Machine-learning estimates for possibly hypothetical materials.

When Zr2Mn6Al3B3 (Fmmm, #69) is calculated with ML-r²SCAN, the predicted bandgap energy is 0.00 eV.

When Mg4RhCu6Si6 (Im-3m, #229) is calculated with ML-r²SCAN, the predicted bandgap energy is 0.00 eV.

When ZrNb3 (Fm-3m, #225) is calculated with ML-r²SCAN, the predicted bandgap energy is 0.00 eV.

When VOF (Pmn21, #31) is calculated with ML-r2SCAN+rVV10, the predicted bandgap energy is 0.16 eV.

When CrSb3(PO4)6 (R3, #146) is calculated with ML-r2SCAN+U, the predicted bandgap energy is 2.92 eV.

When Li6ScIr3Rh2 (P-3) is calculated with ML-r²SCAN, the predicted bandgap energy is 0.00 eV.

When Lu4Pt2BrCl (P4/mmm, #123) is calculated with ML-GGA-PBEsol, the predicted bandgap energy is 0.00 eV.

When Pa2NbF3 (C2/m, #12) is calculated with ML-r²SCAN, the predicted bandgap energy is 0.00 eV.

We ran ML-r2SCAN+rVV10 on Rb2AgAsCl6 (Fm-3m, #225) and found that its predicted bandgap energy is 1.37 eV.

We ran ML-r2SCAN+rVV10 on Mg4Sc5In3S16 (R-3m, #166) and found that its predicted bandgap energy is 1.74 eV.

When GaGe4V20S40 (I-4, #82) is calculated with ML-r²SCAN, the predicted bandgap energy is 0.05 eV.

We ran ML-r²SCAN on Cu5Si2S (P21/m, #11) and found that its predicted bandgap energy is 0.00 eV.

We ran ML-r2SCAN+U on Fe2BiF6 (P42/mnm, #136) and found that its predicted bandgap energy is 1.77 eV.

We ran ML-r2SCAN+rVV10 on Fr2LiAcBr6 (Fm-3m, #225) and found that its predicted bandgap energy is 4.94 eV.

We ran ML-r2SCAN+D4 on Hf2Zr2SnSe4S4 (P3m1, #156) and found that its predicted bandgap energy is 0.00 eV.

We ran ML-r2SCAN+U on Ba3SrSc2Ta2O12 (P63/mmc, #194) and found that its predicted bandgap energy is 3.44 eV.